Calculated results with some random noise added

Crystal & Space group & System & Method & Remark & ε(+3/+5) − E$_{v}$ [eV] \\
\hline
monoclinic hafnium oxide & P2$_{1}$/c & pair made of a nitrogen-for-oxygen substitution and the lithium interstitial & approximate HSE & N_O–Li_i(+5) may not be converged & 1.55 \\